Surrogate-model predictions

Within surrogate r2SCAN, S_i [-2] in ZnTe (zinc-blende) is found to have a hopping barrier for long-range diffusion of 1.24 eV.
A W_Mo substitution beside a Br_S substitution in 2H-MoS2 in P63/mmc was studied in ML-estimated HSE06, where its complex binding energy with E_F at the valence band's top equals -0.06 eV.